A fitted model's guesses for materials that may not exist:

Ag₀.₅K₀.₅NbO₃–BaTiO₃ heterointerface (substrate: GdScO₃(001)) | an ML model of a dielectric-dependent hybrid+SOC (remark: this method failed a lab check) | conduction band offset (BaTiO₃ relative to K₀.₅Ag₀.₅NbO₃): 0.4 eV
Ag₀.₅K₀.₅NbO₃–Pb₀.₅Ca₀.₅SnO₃ heterointerface (substrate: Ba₀.₅Pb₀.₅TiO₃(001)) | an ML model of a dielectric-dependent hybrid+SOC (remark: this method failed a lab check) | conduction band offset (Ca₀.₅Pb₀.₅SnO₃ relative to K₀.₅Ag₀.₅NbO₃): 1.2 eV